# Approximate values from a learned model for possibly hypothetical materials (not calculations)

Within ML-HSE06, Mn7Ni8O24 in Cm, monoclinic is found to have a predicted bandgap energy of 1.47 eV. Within ML-r2SCAN+U+rVV10, NaMoO(P2O7) in P212121, orthorhombic is found to have a shear modulus of 30.5 GPa. Within ML-r2SCAN, the Cr6Si2Se(20-21) surface in P-62m, hexagonal is found to have a surface energy per unit area of 1.34 J m-2. the Ti10AuSn6(2-1-12) surface in P-31m, trigonal was studied in ML-r2SCAN, where its E_vac − E_F equals 4.17 eV. A nickel atom occupying a beryllium lattice site (Ni_Be) in Ag2BeSiSe4 in I-4, tetragonal was studied in ML-DD-RSH-CAM (remark: further charges may be stable), where its transition level ε(−1/0) measured from the VBM equals 2.21 eV. Within ML-r2SCAN, ZrPt3 on c-BN(110) is found to have an interfacial energy γ of 3.76 J m-2. DyMg2Au3 in P-3m1, trigonal was studied in ML-r2SCAN, where its plasma energy ħω_p (r2SCAN) equals 5.56 eV. Within ML-r2SCAN, MgAu14Ga in P4/mmm, tetragonal is found to have a shear modulus of 17.9 GPa.